Sr2HgCdSe4 (P321) was studied in ML-r²SCAN, where its electronic permittivity by r2SCAN equals 6.28.